This document contains no calculations or measurements, only machine-learned estimates of what each named method would give. Some random noise has been added.

In ML-r2SCAN, the segregation energy (negative when the best interface site is more stable than a site inside the semiconductor) associated with the HfGe (FeB type)/Si(111) interface with the Zn-on-Si substitution (remark: an idealized interface) is -2.1 eV.
Going by ML-HSE06, the pairing energy (isolated neutral defects minus neutral pair, positive if bound) for Zn on the Si sublattice and the Zn-on-Si substitution on neighbouring sites in silicon should be 1.21 eV.
For a complex of an extra Ti atom between lattice sites and the Ru_i defect at nearest-neighbour separation in bixbyite Y2O3 (remark: all defects neutral), we find the ML-HSE06 defect-pair binding energy to be 2.4 eV.
Checked the ML-r2SCAN+rVV10 work of separation for rutile-type IrO2(110) covered first with an amount of F equivalent to 0.60 ML and then with RuAl(110) (remark: this method has passed no lab check, and failed one on pairs that react) and got 1.5 J/m².
At the ML-HSE06 level, the neutral-pair binding energy (positive when the pair is more stable than its separate neutral parts) for the nearest-neighbour configuration of the Ru_Al substitutional defect and the Al_i defect in rhombohedral LaAlO3 is 4.4 eV.
